Machine-learning estimates, not calculations

HfO2 (Pca21), complex of indium replacing a hafnium atom and substitutional sulfur on the oxygen sublattice / ML-estimated HSE06 (remark: shallow levels aren't counted) / position of the +5/+3 level above the VBM 1.13 eV